Machine-learning estimates, not calculations

estimated HSE06 hybrid DFT gives migration of the C_Ge–V_Ge pair in germanium (q = +2) a migration barrier of 2.26 eV.
estimated r2SCAN meta-GGA predicts that indium hopping between interstitial positions in carborundum (P63mc) (4H, q = 0) has a migration barrier of 1.41 eV.
ML-r2SCAN meta-GGA gives boron hopping between interstitial positions in trisilicon tetranitride (P63/m) (β-phase, q = 0) a migration barrier of 1 eV.
ML-predicted r2SCAN meta-GGA predicts that arsenic hopping between interstitial positions in tungsten(IV) sulfide (P63/mmc) (bulk 2H, q = +3) has a migration barrier of 1.43 eV.
estimated r2SCAN meta-GGA gives molybdenum hopping between interstitial positions in aluminum(III) oxide (R-3c) (corundum, q = +6) a migration barrier of 4.81 eV.
surrogate r2SCAN meta-GGA gives Nb migration by the vacancy mechanism in CdTe (F-43m) (zinc-blende, on Cd's site, paired with a vacancy of Cd, charge +1) a migration barrier of 1.48 eV.
surrogate HSE06 hybrid DFT gives aluminum hopping between interstitial positions in zinc telluride (q = -1) a migration barrier of 0.85 eV.
ML-r2SCAN meta-GGA predicts that germanium hopping between interstitial positions in tungsten(IV) selenide (P63/mmc) (bulk 2H, q = 0) has a migration barrier of 0.97 eV.
surrogate r2SCAN meta-GGA predicts that nickel hopping between interstitial positions in lithium metatantalate (R3c) (rhombohedral, q = +1) has a migration barrier of 1.16 eV.
ML-estimated HSE06 hybrid DFT predicts that antimony hopping between interstitial positions in red copper oxide (Pn-3m) (cuprite, q = -1) has a migration barrier of 0.56 eV.
ML-r2SCAN meta-GGA gives vanadium migration by the interstitial mechanism in ZnS (F-43m) (zinc-blende, charge +1) a migration barrier of 0.93 eV.
ML-estimated r2SCAN meta-GGA predicts that migration of the Ba_Cu–V_Cu pair in copper has a migration barrier of 1.53 eV.